{"formula": "MgAl2SiO6", "sg": "P2/c", "case": "interstitial Al, in the growth that favours it most", "xc": "ML-r2SCAN with HSE06 band edges", "remark": "further charges may be stable", "formation energy with the Fermi level at midgap [eV]": 3.19}
{"formula": "amorphous lanthanum boron hafnium oxynitride (La₀.₆₂B₀.₂₄Hf₀.₁₄O₀.₉₂N₀.₄₃₃)", "xc": "ML-r2SCAN", "remark": "a learned potential made the glass", "zero-frequency dielectric constant": 22.8}
{"formula": "crystalline PtTc/alumina", "xc": "ML-r2SCAN", "remark": "a learned potential made the glass", "ideal work of separation with unrelaxed surfaces [J m-2]": 1.74}
{"formula": "Ge1 Hg1 Te2", "sg": "P3m1, trigonal", "case": "at 300 K", "xc": "ML-r2SCAN+rVV10", "lattice thermal conductivity without isotope scattering [W/mK]": 0.65}
{"formula": "As6 Bi3 Co3 Sc9 V10", "sg": "P4/mmm, tetragonal", "xc": "ML-r2SCAN", "remark": "without LO-TO splitting", "top zone-centre optical mode [cm^-1]": 317}
{"formula": "KLaAu2Sb2", "sg": "P63/mmc", "case": "(10-11) surface", "xc": "ML-r2SCAN", "vacuum work function [eV]": 3.39}
{"formula": "Au1 Mo6 Te6", "sg": "C2, monoclinic", "case": "(001)-oriented surface", "xc": "ML-r2SCAN", "specific surface energy [J m-2]": 0.14}
{"formula": "Hf5Ge3 on AlGaN2(10-10)", "xc": "ML-r2SCAN", "γ_int [J m-2]": 0.62}